Estimates for ideal, clean interfaces

Formula  Method  Remark  Work of separation [J/m²]
hexagonal Pd2Si(0001)/hexagonal GaN(0001)A  ML-r2SCAN+rVV10  this method failed a lab check: work of separation  2.88